Output of a DFT surrogate for real and hypothetical materials (not first-principles results).

ML-r2SCAN with HSE06 band edges predicts that a bromine-on-selenium substitution (Br<sub>Se</sub>) in RhBiSe (space group P2<sub>1</sub>3) (remark: further charges may be stable) has a trap level E<sub>t</sub> − E<sub>v</sub> (+1/0) of 0.68 eV. ML-HSE06 gives interstitial Y in GaYAs2 (space group P-1) (remark: further charges may be stable) a trap level E<sub>t</sub> − E<sub>v</sub> (+1/0) of 0.76 eV. ML-DD-RSH-CAM predicts that a silicon-on-sulfur substitution (Si<sub>S</sub>) in Rh<sub>2</sub>BaGe<sub>4</sub>S<sub>6</sub> (space group Pbca) (remark: further charges may be stable) has a trap level E<sub>t</sub> − E<sub>v</sub> (+1/0) of 0.72 eV. ML-r2SCAN with HSE06 band edges gives Mg on Hf's site in PbHf2Ge9O24 (space group P-31m) (remark: further charges may be stable) a trap level E<sub>t</sub> − E<sub>v</sub> (+1/0) of 0.60 eV. ML-r2SCAN+rVV10 with HSE06 band edges predicts that Br on O's site in Ga2O3 (space group Cc) (remark: further charges may be stable) has a trap level E<sub>t</sub> − E<sub>v</sub> (+1/0) of 3.92 eV. ML-DD-RSH-CAM gives a platinum-on-arsenic substitution (Pt<sub>As</sub>) in Zn<sub>2</sub>Sr<sub>2</sub>As<sub>3</sub> (space group C2/m) (remark: further charges may be stable) a trap level E<sub>t</sub> − E<sub>v</sub> (+1/0) of 0.22 eV. ML-r2SCAN with HSE06 band edges predicts that a strontium-on-silver substitution (Sr<sub>Ag</sub>) in GaZn<sub>2</sub>AgSe<sub>4</sub> (space group I-42m) (remark: further charges may be stable) has a trap level E<sub>t</sub> − E<sub>v</sub> (+1/0) of 1.83 eV. ML-DD-RSH-CAM gives a chlorine-on-oxygen substitution (Cl<sub>O</sub>) in Bi<sub>2</sub>Gd<sub>2</sub>EuSbO<sub>10</sub> (space group P2<sub>1</sub>/c) (remark: further charges may be stable) a trap level E<sub>t</sub> − E<sub>v</sub> (+1/0) of 3.13 eV. ML-DD-RSH-CAM gives a Nd-for-Cu substitution in keutschite (AgCu2AsS4) (remark: further charges may be stable; 4f levels left out) a trap level E<sub>t</sub> − E<sub>v</sub> (+1/0) of 1.08 eV. ML-r2SCAN+rVV10 with HSE06 band edges predicts that a fluorine-on-selenium substitution (F<sub>Se</sub>) in CoYSe<sub>3</sub> (space group C2/m) (remark: further charges may be stable) has a trap level E<sub>t</sub> − E<sub>v</sub> (+1/0) of 0.59 eV. ML-r2SCAN+rVV10 with HSE06 band edges predicts that a chromium-on-copper substitution (Cr<sub>Cu</sub>) in copper antimony diselenide (CuSbSe<sub>2</sub>) (space group Pnma) (remark: further charges may be stable) has a trap level E<sub>t</sub> − E<sub>v</sub> (+1/0) of 0.67 eV. ML-HSE06 predicts that a zirconium-on-lanthanum substitution (Zr<sub>La</sub>) in dilanthanum tritelluride (La<sub>2</sub>Te<sub>3</sub>) (space group Pnma) (remark: further charges may be stable) has a trap level E<sub>t</sub> − E<sub>v</sub> (+1/0) of 0.70 eV.